crystal	symmetry	functional	result
YMg2Al2	I4/mmm	ML-r²SCAN	plasma frequency 4.33 eV
cubic ordered ScIn0.75Al0.25	Im-3m, no. 229	ML-r²SCAN	plasma frequency 3.21 eV
cubic ordered ZnGa0.5In0.5	Fm-3m, no. 225	ML-r²SCAN	plasma frequency 9.91 eV
Y2NbGa2Co9W	P-6m2	ML-r²SCAN	plasma frequency 1.97 eV
trigonal Os3CoTi8	P3m1, no. 156	ML-r²SCAN	plasma frequency 2.16 eV
LaCu2SnN	Cmcm	ML-r²SCAN	plasma energy ħω_p (r2SCAN) 3.80 eV
monoclinic Cu4CoZn4NbMnSi	C2/m, no. 12	ML-r²SCAN	plasma frequency 2.82 eV
Sc2HfN3	C2/m	ML-r²SCAN	plasma energy ħω_p (r2SCAN) 5.68 eV